# Approximate values from a learned model for materials that may not exist (not calculations)

ML-r²SCAN with HSE06 band edges run on SrMg2As2 (P-3m1), La(Sr) defect, in the growth that favours it most (remark: further charges may be stable) finished: formation energy (EF = Eg/2) = -0.4 eV
ML-r²SCAN with HSE06 band edges run on HoCuS2 (Pnma), P(S) defect, in the growth that favours it most (remark: further charges may be stable) finished: formation energy (EF = Eg/2) = 1.2 eV